Estimates from a network trained on simulations for materials that may not exist (not calculations)

Calculations on Cd7Be3C7N16 (P43212) with ML-TASK yield an estimated band gap of 3.38 eV.
With ML-r2SCAN+rVV10, we obtain for the (11-1) surface of Rb4TeO5 (P-1) an ionization energy of 3.06 eV.
Calculations on La0.5Bi0.5Al0.5Sc0.5O3/PbTiO3 on KTaO3(001) with an ML model of a dielectric-dependent hybrid + SOC (remark: this method failed a lab check) yield an electron barrier from the first layer into the second of -1.07 eV.
Calculations on LaHf2Cu2As2P (Pmmn) with ML-DFT-r2SCAN yield an estimated band gap of 0.00 eV.